Q: What does ML-r2SCAN+D3 give for melt-quenched amorphous Ge₃₀Sb₁₁Se₅₂Te₇ (remark: a learned potential made the glass)?
A: The estimated gap without tail states is 1.48 eV.

Task: estimate the ML-r2SCAN meta-GGA result for Al alloyed with La (T = 700 K).
Answer: free energy of segregation to grain boundaries -1.80 eV

Q: What does ML-r2SCAN meta-GGA give for orthorhombic Zr₂Zn₂SrO₇ (#44)?
A: The estimated band gap is 3.40 eV.

Q: What does ML-r2SCAN meta-GGA give for monoclinic Zn₅Pd₂Sc₄ (#10)?
A: The estimated band gap is 0.00 eV.

Task: estimate the ML-r2SCAN with HSE06 band edges result for ZrC/Si(001), with interfacial Bi (remark: this method failed a lab check).
Answer: electron barrier 0.30 eV

Q: What does ML-r2SCAN+rVV10 with HSE06 band edges give for Pm-3m KTaO3(100) on Fd-3m Si(100)?
A: The valence offset (film less substrate) is -3.26 eV.

Task: estimate the ML-r2SCAN+rVV10 with HSE06 band edges result for F-43m BN(110) on I-42d CuGaS2(101), fit 2.
Answer: valence offset (film less substrate) -2.04 eV

Q: What does ML-r2SCAN with HSE06's shift give for melt-quenched amorphous 54ZnO-26SnO₂-20GeO₂ (mol%) (remark: a learned potential made the glass; this method failed a lab check)?
A: The estimated Tauc gap is 2.56 eV.

Q: What does ML-r2SCAN with HSE06's shift give for melt-quenched amorphous 31.6Ga₂O₃-28.9ZnO-21.1GeO₂-18.4WO₃ (mol%) (remark: a learned potential made the glass; this method failed a lab check)?
A: The estimated Tauc gap is 4.05 eV.

Task: estimate the ML-r2SCAN meta-GGA result for trigonal AlOs₃Ti₂ (#164).
Answer: plasma frequency 4.58 eV

Q: What does ML-r2SCAN+rVV10 give for melt-quenched amorphous Si₀.₅₄Al₀.₄La₀.₀₆O₁.₅₉N₀.₁₂ (remark: a learned potential made the glass)?
A: The Young's modulus is 98 GPa.

Q: What does ML-r2SCAN meta-GGA give for the (0001) face of trigonal LuLi₃P₂ (#164)?
A: The surface energy is 0.56 J/m2.

Task: estimate the ML-HSE06 hybrid DFT result for a chromium-for-rhodium substitution (Cr_Rh) in perovskite RhTmO₃ (remark: further charges may be stable; 4f levels left out).
Answer: transition level above valence band (0/-1) 2.01 eV

Q: What does ML-r2SCAN+rVV10 with HSE06 band edges give for Bi₂Se₃ monolayer supported on Tl(0001) (remark: this method failed a lab check)?
A: The electron barrier is -0.89 eV.

Q: What does an ML model of a dielectric-dependent hybrid + SOC give for the PbSnO₃/Sr₀.₅Pb₀.₅TiO₃ interface, (001) orientation, at the in-plane lattice constant of PbSnO₃ (remark: this method failed a lab check)?
A: The hole barrier from the first layer into the second is -0.28 eV.

Task: estimate the ML-r2SCAN+rVV10 result for bilayer InTe (remark: this method failed a lab check).
Answer: work of separation 0.229 J/m²

Q: What does ML-r2SCAN meta-GGA give for amorphous SiO2/HfO2 with an oxide layer of 75% Lu and 25% Ca (remark: a learned potential made the glass; this method failed a lab check; the HfO2 is largely crystalline)?
A: The threshold shift is -0.420 V.

Q: What does ML-RPBE give for the (100) face of orthorhombic Au₆Cs₅ (#65)?
A: The adsorption energy of CH3 by RPBE is 0.97 eV.

Task: estimate the ML-r2SCAN+rVV10 result for the (015) surface of Rb2Tl2Sb2I (Immm).
Answer: work function 3.43 eV

Task: estimate the ML-r2SCAN+rVV10 result for monoclinic Rb₂SiSe₄ (#12) (300 K).
Answer: isotopically pure lattice thermal conductivity 0.57 W/(m K)

Task: estimate the ML-HSE06 hybrid DFT result for triclinic InSeO₃F (#2).
Answer: estimated band gap 4.88 eV

Task: estimate the ML-r2SCAN meta-GGA result for the (102) face of tetragonal Zn₂LaH₇ (#92).
Answer: surface energy 0.47 J/m2

Task: estimate the ML model of the study of a defect (r2SCAN+rVV10, against HSE06's band edges) result for a fluorine-for-selenium substitution (F_Se) in cubic MgSe (#216) (remark: further charges may be stable).
Answer: defect's formation energy in mid-gap, under the growth that favours it 0.98 eV

Task: estimate the ML-r2SCAN and r2SCAN+rVV10 result for monoclinic SnGa₁₈Li₁₄Te₂₈S₇ (#5).
Answer: electronic permittivity 6.82